Estimated by a model fitted to DFT

{"compound": "P6_3/mmc nickel antimonide (0001) on R-3m RbLaS2(0001)", "method": "ML-r2SCAN+rVV10", "remark": "this method failed a lab check: work of separation", "ideal work of separation [J/m²]": 0.25}
{"compound": "Cmcm tantalum monoboride (010) on Fm-3m lithium fluoride (100)", "method": "ML-r2SCAN+rVV10", "remark": "this method failed a lab check: work of separation", "ideal work of separation [J/m²]": 0.63}
{"compound": "I4/mmm zirconium dihydride (101) on Ibam V6Si5(010)", "method": "ML-r2SCAN+rVV10", "ideal work of separation [J/m²]": 2.9}
{"compound": "C2/c calcium dialuminate (100) on P312 SrGeTeO6(11-20)", "method": "ML-r2SCAN+rVV10", "ideal work of separation [J/m²]": 1.74}
{"compound": "P6/mmm FeSn(10-10) on P63mc PbI2(0001)", "method": "ML-r2SCAN+rVV10", "remark": "this method failed a lab check: work of separation", "ideal work of separation [J/m²]": 0.26}
{"compound": "Pmmn Ag3Sn(100) on I4/mmm TaNi2(001)", "method": "ML-r2SCAN+rVV10", "ideal work of separation [J/m²]": 3.17}
{"compound": "Fm-3m scandium antimonide (100) on Pnma thorium diselenide (101)", "method": "ML-r2SCAN+rVV10", "remark": "this method failed a lab check: work of separation", "ideal work of separation [J/m²]": 0.5}
{"compound": "Fd-3m YNi2(100) on Fm-3m argon(100)", "method": "ML-r2SCAN+rVV10", "remark": "this method failed a lab check: work of separation", "ideal work of separation [J/m²]": 0.18}
{"compound": "Pna2_1 zinc chloride (010) on I-4m2 KGa3(112)", "method": "ML-r2SCAN+rVV10", "ideal work of separation [J/m²]": 0.77}
{"compound": "I4/mmm molybdenum disilicide (001) on P4/nmm lanthanum copper oxysulfide (001)", "method": "ML-r2SCAN+rVV10", "remark": "this method failed a lab check: work of separation", "ideal work of separation [J/m²]": 2.04}
{"compound": "P6/mmm tantalum diboride (10-11) on Im-3m sodium(110)", "method": "ML-r2SCAN+rVV10", "ideal work of separation [J/m²]": 1.23}
{"compound": "R-3m bismuth(0001) on P6_3/mmc Ti2GaC(0001)", "method": "ML-r2SCAN+rVV10", "ideal work of separation [J/m²]": 2.05}
{"compound": "Pm-3m Ba3SnO(100) on Fd-3m YNi2(100)", "method": "ML-r2SCAN+rVV10", "ideal work of separation [J/m²]": 1.88}
{"compound": "Fm-3m ThP(100) on Fm-3m Au(111)", "method": "ML-r2SCAN+rVV10", "ideal work of separation [J/m²]": 2.03}
{"compound": "Pm-3m TmTl(100) on F-43m ScNiSb(100)", "method": "ML-r2SCAN+rVV10", "remark": "this method failed a lab check: work of separation", "ideal work of separation [J/m²]": 2.44}
{"compound": "Pm-3m HfRu(100) on P63/mmc Cd(10-11)", "method": "ML-r2SCAN+rVV10", "ideal work of separation [J/m²]": 3.21}
{"compound": "Ia-3 yttrium oxide (110) on F-43m zinc telluride (110)", "method": "ML-r2SCAN+rVV10", "ideal work of separation [J/m²]": 0.55}
{"compound": "Fd-3m HfW2(110) on Cmcm Hf3AlN(010)", "method": "ML-r2SCAN+rVV10", "ideal work of separation [J/m²]": 4.46}
{"compound": "P6/mmm magnesium diboride (10-10) on P6/mmm ThIr5(11-21)", "method": "ML-r2SCAN+rVV10", "ideal work of separation [J/m²]": 5.03}
{"compound": "I4/mmm K2HgO2(110) on R3m indium monoselenide (0001)", "method": "ML-r2SCAN+rVV10", "ideal work of separation [J/m²]": 0.26}
{"compound": "Fm-3m Co2MnSi(110) on Cmcm vanadium monoboride (010)", "method": "ML-r2SCAN+rVV10", "ideal work of separation [J/m²]": 4.65}
{"compound": "Pm-3m CuAu3(100) on Fm-3m copper(111)", "method": "ML-r2SCAN+rVV10", "ideal work of separation [J/m²]": 3.06}
{"compound": "aluminum(111)/lanthanum scandate (010)", "method": "ML-r2SCAN+rVV10", "remark": "this method failed a lab check: a work of adhesion's change between two substrates", "ideal work of separation [J/m²]": 1.36}
{"compound": "Pnma barium chloride (001) on P2/c scandium tantalate (010)", "method": "ML-r2SCAN+rVV10", "ideal work of separation [J/m²]": 0.58}